Machine-learning estimates, not calculations

ML-r2SCAN+rVV10 gives P6/mmm TiB2(10-11) on R-3m Bi4Se3(0001) an ideal work of separation of 1.31 J m-2. ML-r2SCAN+rVV10 predicts that tetragonal CuInS2 (101) grown on layered LiNbO2 (0001) has an ideal work of separation of 0.79 J m-2. ML-r2SCAN+rVV10 predicts that tetragonal Zr2Ni (110) grown on orthorhombic Ca2Sn (100) (remark: this method failed a lab check: work of separation) has an ideal work of separation of 1.92 J m-2. ML-r2SCAN+rVV10 gives fcc Ag (110) grown on triclinic Nb2Se9 (001) (remark: this method failed a lab check: work of separation) an ideal work of separation of 0.83 J m-2. ML-r2SCAN+rVV10 gives Pnma Na2S5(001) on Fm-3m CaO(100) an ideal work of separation of 0.37 J m-2. ML-r2SCAN+rVV10 predicts that rutile RuO2 (110) grown on tetragonal Ba2PbO4 (110) (remark: this method failed a lab check: work of separation) has an ideal work of separation of 1.63 J m-2. ML-r2SCAN+rVV10 predicts that orthorhombic Pd3Te2 (010) grown on orthorhombic V6Si5 (011) has an ideal work of separation of 3 J m-2. ML-r2SCAN+rVV10 predicts that Pm-3m LaPb3(111) on Fm-3m Ir(111) has an ideal work of separation of 3.14 J m-2. ML-r2SCAN+rVV10 gives Fm-3m SrTe(100) on P2/c MgWO4(010) an ideal work of separation of 0.82 J m-2. ML-r2SCAN+rVV10 gives Im-3m Nb(100) on Fm-3m Al(111) an ideal work of separation of 3.7 J m-2. ML-r2SCAN+rVV10 predicts that cubic TiIr3 (110) grown on cubic Nb3Sn (110) has an ideal work of separation of 5.97 J m-2. ML-r2SCAN+rVV10 gives rock-salt KI (100) grown on rhombohedral RbLuO2 (0001) an ideal work of separation of 0.19 J m-2. ML-r2SCAN+rVV10 gives tetragonal AlInAs2 (100) [zincblende (110)] grown on tetragonal Th2N2Te (103) an ideal work of separation of 0.91 J m-2. ML-r2SCAN+rVV10 gives orthorhombic NbB (010) grown on orthorhombic Ta5B6 (111) an ideal work of separation of 5.45 J m-2. ML-r2SCAN+rVV10 predicts that cubic GaP (110) grown on tetragonal K2MgH4 (001) has an ideal work of separation of 0.47 J m-2. ML-r2SCAN+rVV10 predicts that hexagonal WN (10-12) grown on orthorhombic Ag2SeO4 (011) (remark: this method failed a lab check: work of separation) has an ideal work of separation of 3.37 J m-2. ML-r2SCAN+rVV10 predicts that Fm-3m LaBi(100) on Pmmn Ag3Sn(001) has an ideal work of separation of 1.19 J m-2. ML-r2SCAN+rVV10 predicts that orthorhombic IrGe (011) grown on hexagonal Zn (0001) has an ideal work of separation of 1.92 J m-2. ML-r2SCAN+rVV10 gives Fm-3m Pd(111) on P-3m1 HfSe2(0001) (remark: this method failed a lab check: work of separation) an ideal work of separation of 1.17 J m-2. ML-r2SCAN+rVV10 gives Pm-3m ScPt(110) on I-42d ZnSnP2(110) (remark: this method failed a lab check: work of separation) an ideal work of separation of 2.07 J m-2. ML-r2SCAN+rVV10 gives rhombohedral Ni3C (10-14) grown on cubic TiIr3 (110) an ideal work of separation of 4.95 J m-2. ML-r2SCAN+rVV10 predicts that mullite-type Bi2Al4O9 (001) grown on rock-salt TbN (100) has an ideal work of separation of 0.98 J m-2. ML-r2SCAN+rVV10 gives hexagonal NbSe2 (0001) grown on orthorhombic AgCuS (110) (remark: this method failed a lab check: work of separation) an ideal work of separation of 0.65 J m-2. ML-r2SCAN+rVV10 gives cubic LaZn (110) grown on rhombohedral RbHoO2 (10-14) (remark: this method failed a lab check: work of separation) an ideal work of separation of 1.23 J m-2. ML-r2SCAN+rVV10 gives I-42d CuAlS2(110) on Fd-3m MgSc2S4(110) an ideal work of separation of 0.72 J m-2. ML-r2SCAN+rVV10 gives orthorhombic TiSi (210) grown on cubic TiRu (100) an ideal work of separation of 4.05 J m-2. ML-r2SCAN+rVV10 predicts that Tl(0001) on Al2SiO5(001) (andalusite structure) (remark: this method failed a lab check: a work of adhesion's change between two substrates) has an ideal work of separation of 0.51 J m-2. ML-r2SCAN+rVV10 gives tetragonal AlInAs2 (001) [zincblende (100)] grown on orthorhombic LaYO3 (100) an ideal work of separation of 0.96 J m-2. ML-r2SCAN+rVV10 predicts that P4/mmm CuAu(001) on I4/mcm CoSn2(110) has an ideal work of separation of 2.71 J m-2. ML-r2SCAN+rVV10 gives orthorhombic LaRh (010) grown on hexagonal ScB2 (10-11) an ideal work of separation of 2.2 J m-2. ML-r2SCAN+rVV10 predicts that orthorhombic Sb2Se3 (100) grown on rhombohedral NaLuS2 (10-14) has an ideal work of separation of 0.34 J m-2. ML-r2SCAN+rVV10 predicts that orthorhombic Ru5Si3 (100) grown on cubic ScSe (100) has an ideal work of separation of 2.54 J m-2.